Surrogate-model predictions (not calculations):

According to ML-r2SCAN, a-Al2O3 covered by Ta3Mo (remark: a learned potential made the glass) has a unrelaxed work of separation of 2.92 J/m².
At the ML-r2SCAN level, Re3Cr on amorphous ZrO2 (remark: a learned potential made the glass) shows a unrelaxed work of separation of 3.03 J/m².
According to ML-r2SCAN, a-Al2O3 covered by Ir3Mg (remark: a learned potential made the glass) has a unrelaxed work of separation of 2.07 J/m².
At the ML-r2SCAN level, a-HfO2 covered by HfRe (remark: a learned potential made the glass) shows a unrelaxed work of separation of 3.86 J/m².
According to ML-r2SCAN, a-HfSiO4 covered by Ir3Ni (remark: a learned potential made the glass) has a unrelaxed work of separation of 0.98 J/m².
According to ML-r2SCAN, largely disordered Ni3Zr on amorphous SiO2 (remark: a learned potential made the glass) has a unrelaxed work of separation of 2.42 J/m².
According to ML-r2SCAN, a-HfO2 covered by crystalline Mo3WC4 (remark: a learned potential made the glass) has a unrelaxed work of separation of 1.39 J/m².
At the ML-r2SCAN level, a-HfSiO4 covered by crystalline RuLuN2 (remark: a learned potential made the glass) shows a unrelaxed work of separation of 1.63 J/m².
At the ML-r2SCAN level, Y3La on amorphous ZrO2 (remark: a learned potential made the glass) shows a unrelaxed work of separation of 4.52 J/m².
According to ML-r2SCAN, Sn3W on amorphous Al2O3 (remark: a learned potential made the glass) has a unrelaxed work of separation of 0.40 J/m².
At the ML-r2SCAN level, a-HfO2 covered by BiLa (remark: a learned potential made the glass) shows a unrelaxed work of separation of 2.08 J/m².
According to ML-r2SCAN, a-Al2O3 covered by CdRu, with 2 O/nm² at the interface (remark: a learned potential made the glass) has a unrelaxed work of separation of 1.53 J/m².